Learned estimates of DFT results for materials that may not exist (not simulated directly)

ML-r²SCAN run on amorphous Te21.3Hf8.3Ti3.7O66.7 (remark: a learned potential made the glass) finished: static relative permittivity ε_r = 18.5
ML-r²SCAN run on amorphous Hf18.4Si16.4Al4.3O30.4N30.4 (remark: a learned potential made the glass) finished: static relative permittivity ε_r = 14.5
ML-r²SCAN run on amorphous Ti25.5Bi5.6B3.8O65.1 (remark: a learned potential made the glass) finished: static relative permittivity ε_r = 28.4
ML-r²SCAN run on amorphous In14.7Sn11Ga8.7Al3.4O62.2 (remark: a learned potential made the glass) finished: static relative permittivity ε_r = 14.2
ML-r²SCAN run on amorphous Si23.4La12.6O60.8N3.2 (remark: a learned potential made the glass) finished: static relative permittivity ε_r = 10.9
ML-r²SCAN run on amorphous In13.2Ge10.5P10.2O66.2 (remark: a learned potential made the glass) finished: static relative permittivity ε_r = 9.0
ML-r²SCAN run on amorphous gallium-silver-germanium-selenium (15 at.% Ga, 5 at.% Ag, 62 at.% Ge and 18 at.% Se) (remark: a learned potential made the glass) finished: static relative permittivity ε_r = 23.2
ML-r²SCAN run on amorphous hafnium-tellurium-selenium (36 at.% Hf, 43 at.% Te and 21 at.% Se) (remark: a learned potential made the glass) finished: static relative permittivity ε_r = 19.4
ML-r²SCAN run on amorphous Nb53Al29P13Mg5 oxide (remark: a learned potential made the glass) finished: static relative permittivity ε_r = 13.1
ML-r²SCAN run on amorphous Si20.1Bi12.2Al3.6O64 (remark: a learned potential made the glass) finished: static relative permittivity ε_r = 9.4
ML-r²SCAN run on amorphous Hf12.7Si9.4Al9Zr6.4O46.9N15.6 (remark: a learned potential made the glass) finished: static relative permittivity ε_r = 14.7
ML-r²SCAN run on amorphous Zn30.4La15.7O53.9 (remark: a learned potential made the glass) finished: static relative permittivity ε_r = 17.9
ML-r²SCAN run on amorphous Nb49La22Ti20Ge9 oxide (remark: a learned potential made the glass) finished: static relative permittivity ε_r = 22.6
ML-r²SCAN run on amorphous germanium-arsenic-tellurium-selenium (33 at.% Ge, 29 at.% As, 22 at.% Te and 16 at.% Se) (remark: a learned potential made the glass) finished: static relative permittivity ε_r = 19.3
ML-r²SCAN run on amorphous Al43.3Hf1.8O27.4N27.4 (remark: a learned potential made the glass) finished: static relative permittivity ε_r = 10.0
ML-r²SCAN run on amorphous Al31.9B15O18.6N34.5 (remark: a learned potential made the glass) finished: static relative permittivity ε_r = 8.7
ML-r²SCAN run on amorphous Zn27.1Si11Sn4.2O57.6 (remark: a learned potential made the glass) finished: static relative permittivity ε_r = 10.3
ML-r²SCAN run on amorphous (Si0.76Ge0.11Zr0.09Sn0.04)O2 (remark: a learned potential made the glass) finished: static relative permittivity ε_r = 4.84
ML-r²SCAN run on amorphous Si23.5Ta6.8Ge1.9O67.8 (remark: a learned potential made the glass) finished: static relative permittivity ε_r = 5.58
ML-r²SCAN run on amorphous Ta47Al29Ca24 oxide (remark: a learned potential made the glass) finished: static relative permittivity ε_r = 13.9
ML-r²SCAN run on amorphous Zn29.2Sn8Al7.1O55.8 (remark: a learned potential made the glass) finished: static relative permittivity ε_r = 12.7
ML-r²SCAN run on amorphous Te63Ta37 oxide (remark: a learned potential made the glass) finished: static relative permittivity ε_r = 22.3
ML-r²SCAN run on amorphous Ta21.1Hf3.8Nb3.2Zr1.2O70.7 (remark: a learned potential made the glass) finished: static relative permittivity ε_r = 19.2
ML-r²SCAN run on amorphous Si22.4B7.5P4.1O66.1 (remark: a learned potential made the glass) finished: static relative permittivity ε_r = 3.81
ML-r²SCAN run on amorphous Hf18.2La9.2Ta3.8Zr3.1O65.8 (remark: a learned potential made the glass) finished: static relative permittivity ε_r = 21.3
ML-r²SCAN run on amorphous Al27.2B5.8Si5.8O61.2 (remark: a learned potential made the glass) finished: static relative permittivity ε_r = 6.97
ML-r²SCAN run on amorphous Ti21.5Al6.8Sr4.3Zr3.2O64.1 (remark: a learned potential made the glass) finished: static relative permittivity ε_r = 21.3
ML-r²SCAN run on amorphous B27.8Si7.1P2.6O62.5 (remark: a learned potential made the glass) finished: static relative permittivity ε_r = 3.66
ML-r²SCAN run on amorphous Hf50Si47Al3 oxide (remark: a learned potential made the glass) finished: static relative permittivity ε_r = 9.6
ML-r²SCAN run on amorphous Al21Mg18Ti3.9O57.2 (remark: a learned potential made the glass) finished: static relative permittivity ε_r = 10.1
ML-r²SCAN run on amorphous gallium-arsenic-antimony-selenium (13 at.% Ga, 26 at.% As, 18 at.% Sb and 43 at.% Se) (remark: a learned potential made the glass) finished: static relative permittivity ε_r = 19.7
ML-r²SCAN run on amorphous Si24.2Al15.5O37.4N22.9 (remark: a learned potential made the glass) finished: static relative permittivity ε_r = 7.33